About these data: all values are estimated by a machine-learned model of the named method and are neither calculated nor measured. Some random noise has been added.

According to ML-predicted r2SCAN, the relaxed film-substrate work of separation for the Cr(110)-on-TaN(001) (rock salt structure) interface carrying C at a coverage of 0.20 ML (remark: not checked against measurements) equals 3.3 J/m2.
Entry for the Cu(001)/B-ended TiB2(0001) (aluminium diboride structure) interface after the addition of H at a dose of 8.8e14 cm^-2 (remark: this method has passed no lab check, and failed one on pairs that react): ML-predicted r2SCAN+rVV10 relaxed adhesion energy (work per area to split the interface, minimized over which surface keeps the impurity) = about 2.32 J/m2.
ML-predicted r2SCAN+rVV10 puts the relaxed work of separation for the interface between Pt(001) and LiCl(001) (rock salt structure) containing B at 1/4 monolayer coverage (remark: this method failed a lab check: a work of adhesion's change between two substrates) at 0.7 J/m2.
Using ML-predicted r2SCAN, we find that the film-substrate work of separation (including relaxation, with the impurity remaining on the surface where it is more stable) for the Cu(111)/TaN-ended ε-TaN-type TaN(11-21) interface after the addition of 5.7e14 atoms/cm² of N (remark: not checked against measurements) is 1.33 J/m².
The ML-predicted r2SCAN+rVV10 prediction for the interfacial work of separation (both surfaces relaxed, impurity retained by the one that binds it more strongly) of W(110) on molybdenum disilicide-type WSi2(101) with Zr at an areal density of 13.6 nm^-2 between them (remark: this method has passed no lab check, and failed one on pairs that react) is 3.9 J/m².
Within ML-predicted r2SCAN, the work of adhesion (energy per area to part the interface into relaxed surfaces, leaving the impurity where the energy is lower) for an interface holding an amount of Cr equivalent to 1/4 ML between Mo(110) and ζ-Fe2N-type W2C(111) (remark: not checked against measurements) comes to 4.60 J/m2.
The ML-predicted r2SCAN functional places the work of separation after relaxation for Pd(001) on ZrO2(110) (polar orthorhombic hafnia structure) with an amount of Zr equivalent to 0.19 ML trapped beneath the film (remark: not checked against measurements) at 1.46 J/m2.
The ML-predicted r2SCAN number for the relaxed work of separation of Rh(111) deposited over H at a coverage of 0.56 ML on fluorite-type ThO2(111) (remark: not checked against measurements) is 0.5 J/m2.
